The following values are all machine-learning estimates of the named functional's results, rather than calculations or measurements. Some random noise has been added.

Modelling interstitial Zn as a nearest neighbour of an interstitial Hf atom in zinc-blende InP with surrogate HSE06, one finds that the neutral-state binding energy is about 0.3 eV.
For the nearest-neighbour pair of one vanadium atom in place of a host Sc atom and one Zn atom in an interstitial position in Sc2O3, surrogate HSE06 gives the pair binding energy (energy of the isolated neutral defects minus that of the neutral pair) as about 1.0 eV.
Surrogate HSE06 | substitutional Sc on the Ga site and one Zr atom in an interstitial position side by side in zinc-blende GaAs (remark: all defects neutral) | defect-pair binding energy | about 0.8 eV
Within surrogate HSE06, the neutral-pair binding energy for ZnSe (F-43m) with a single Na interstitial sitting right next to Ti at an interstitial site comes to 0.89 eV.
